ML-r²SCAN+rVV10 predicts that amorphous Te50Ge42Se8 (remark: a learned potential made the glass) has a mass density of 5.37 g cm⁻³.
ML-r²SCAN+rVV10 predicts that amorphous S49Sr47Se4 (remark: a learned potential made the glass) has a mass density of 4.07 g cm⁻³.
ML-r²SCAN+rVV10 gives amorphous In71P29 oxide (remark: a learned potential made the glass) a mass density of 5.60 g cm⁻³.
ML-r²SCAN+rVV10 predicts that amorphous Si0.81B0.19O0.95N0.64 (remark: a learned potential made the glass) has a mass density of 2.48 g cm⁻³.
ML-r²SCAN+rVV10 predicts that amorphous Ge35V19Te26S20 (remark: a learned potential made the glass) has a mass density of 4.81 g cm⁻³.
ML-r²SCAN+rVV10 gives amorphous Hf0.73K0.17Si0.1O0.7N0.7 (remark: a learned potential made the glass) a mass density of 8.27 g cm⁻³.
ML-r²SCAN+rVV10 gives amorphous Pt6Te94 (remark: a learned potential made the glass) a mass density of 5.90 g cm⁻³.
ML-r²SCAN+rVV10 gives amorphous MgO-In2O3-ZnO (29.1 mol% ZnO and 16.3 mol% In2O3, balance MgO) (remark: a learned potential made the glass) a mass density of 4.96 g cm⁻³.
ML-r²SCAN+rVV10 predicts that amorphous B0.96Al0.04O0.41N0.73 (remark: a learned potential made the glass) has a mass density of 2.24 g cm⁻³.
ML-r²SCAN+rVV10 gives amorphous Ta55Hf45 oxide (remark: a learned potential made the glass) a mass density of 8.43 g cm⁻³.
ML-r²SCAN+rVV10 gives amorphous Al2O3-doped Ta2O5 (12 mol% Al2O3) (remark: a learned potential made the glass) a mass density of 7.09 g cm⁻³.
ML-r²SCAN+rVV10 gives amorphous In2O3-TiO2-SiO2-Ga2O3 (28 mol% In2O3, 28 mol% SiO2 and 5.3 mol% Ga2O3, balance TiO2) (remark: a learned potential made the glass) a mass density of 4.94 g cm⁻³.
ML-r2SCAN gives amorphous B43Fe35Co22 (remark: a learned potential made the glass) a mass density of 7.12 g cm⁻³.
ML-r²SCAN+rVV10 predicts that amorphous Si0.67Al0.2Sr0.13O1.29N0.32 (remark: a learned potential made the glass) has a mass density of 2.88 g cm⁻³.
ML-r²SCAN+rVV10 predicts that amorphous S63Al31As6 (remark: a learned potential made the glass) has a mass density of 2.59 g cm⁻³.
ML-r²SCAN+rVV10 gives amorphous Se31Ge30S21Si18 (remark: a learned potential made the glass) a mass density of 3.60 g cm⁻³.
ML-r²SCAN+rVV10 gives amorphous Ga44P36As20 oxide (remark: a learned potential made the glass) a mass density of 3.60 g cm⁻³.
ML-r²SCAN+rVV10 gives amorphous Ge39Si36Se25 (remark: a learned potential made the glass) a mass density of 4.13 g cm⁻³.
ML-r²SCAN+rVV10 gives amorphous B0.67Mg0.33O0.84N0.33 (remark: a learned potential made the glass) a mass density of 2.37 g cm⁻³.
ML-r²SCAN+rVV10 gives amorphous B81Ti16La3 oxide (remark: a learned potential made the glass) a mass density of 2.40 g cm⁻³.
ML-r²SCAN+rVV10 predicts that amorphous Zr0.7Al0.3O1.17N0.45 (remark: a learned potential made the glass) has a mass density of 4.99 g cm⁻³.
ML-r²SCAN+rVV10 predicts that amorphous K2O-doped ZrO2 (20.5 mol% K2O) (remark: a learned potential made the glass) has a mass density of 4.57 g cm⁻³.
ML-r2SCAN gives amorphous Al78Cu22 (remark: a learned potential made the glass) a mass density of 4.04 g cm⁻³.
ML-r²SCAN+rVV10 gives amorphous Nb0.43Al0.3Si0.27O0.93N0.76 (remark: a learned potential made the glass) a mass density of 4.19 g cm⁻³.